Surrogate-model predictions

When a pair made of a carbon substitutional on oxygen and a fluorine substitutional on oxygen in wurtzite zinc oxide in P6₃mc is calculated with ML-predicted HSE, the complex binding energy (isolated defects minus complex) for n-type limit, EF = Ec is 0.63 eV.

We ran surrogate HSE on a pair made of a potassium substitutional on silicon and a tin substitutional on silicon in β-silicon nitride and found that its complex binding energy (isolated defects minus complex) for p-type limit, EF = Ev is 0.41 eV.

When a pair made of a potassium substitutional on gallium and an oxygen self-interstitial in IGZO (InGaZnO₄) in P2/m (ordered arrangement of the alloy atoms) is calculated with ML-predicted HSE, the complex binding energy (isolated defects minus complex) for neutral defects is 1.09 eV.

When a pair made of an iron substitutional on gallium and a gallium vacancy defect in zinc-blende gallium phosphide in F4̄3m is calculated with surrogate HSE, the complex binding energy (isolated defects minus complex) for neutral defects is 0.32 eV.

We ran ML-estimated HSE on O on Si's site next to S on C's site in 4H-SiC in P63mc and found that its complex binding energy (isolated defects minus complex) for O_Si′ + S_C× ⇌ (O_Si-S_C)′ is 4.09 eV.

We ran ML-predicted HSE on a pair made of an arsenic substitutional on germanium and a tantalum substitutional on germanium in rutile germania in P4₂/mnm and found that its complex binding energy (isolated defects minus complex) for As_Ge′ + Ta_Ge• ⇌ (As_Ge-Ta_Ge)× is 0.96 eV.

When a pair made of a copper substitutional on hafnium and an iron substitutional on hafnium in monoclinic hafnia is calculated with ML-estimated HSE, the complex binding energy (isolated defects minus complex) for Cu_Hf′′ + Fe_Hf′ ⇌ (Cu_Hf-Fe_Hf)′′′ is 0.04 eV.

We ran ML-HSE on a pair made of a substitutional arsenic atom and a substitutional beryllium atom in diamond-cubic germanium and found that its complex binding energy (isolated defects minus complex) for p-type limit, EF = Ev is 0.74 eV.

We ran ML-predicted HSE on a pair made of a silicon substitutional on oxygen and a titanium substitutional on aluminum in alpha-aluminum oxide in R3̄c and found that its complex binding energy (isolated defects minus complex) for neutral defects is 1.61 eV.

When C on S's site next to interstitial Cr in 2H-WS2 in P63/mmc is calculated with ML-predicted HSE, the complex binding energy (isolated defects minus complex) for C_S′ + Crᵢ• ⇌ (C_S-Crᵢ)× is 2.19 eV.

When a pair made of a nitrogen vacancy defect and a nitrogen vacancy defect in wurtzite aluminum nitride is calculated with estimated HSE, the complex binding energy (isolated defects minus complex) for Vac_N× + Vac_N× ⇌ (Vac_N-Vac_N)× is 1.03 eV.

When a pair made of an aluminum substitutional on gallium and a silicon substitutional on gallium in CuAu-I ordered GaInAs₂ (ordered arrangement of the alloy atoms) is calculated with ML-estimated HSE, the complex binding energy (isolated defects minus complex) for Al_Ga× + Si_Ga• ⇌ (Al_Ga-Si_Ga)• is -0.03 eV.